## orthorhombic NiSi(011)/rhombohedral Ca₂AsI(0001) Schottky contact
ML-r2SCAN+rVV10 with HSE06 band edges results
remark: this method failed a lab check
n-SBH: 1.24 eV

## rhombohedral PtTe(0001)/rhombohedral Ca₂PI(10-14) Schottky contact, fit 4
ML-r2SCAN+rVV10 with HSE06 band edges results
remark: this method failed a lab check
n-SBH: 1.81 eV

## I4/mmm Pa(110) on Fd-3m ZnGa2O4(100)
ML-r2SCAN+rVV10 with HSE06 band edges results
remark: this method failed a lab check
n-SBH: 0.30 eV

## 3C-Ag(111)/monoclinic Nb₂O₅(100) Schottky contact
ML-r2SCAN+rVV10 with HSE06 band edges results
remark: this method failed a lab check
n-SBH: 0.12 eV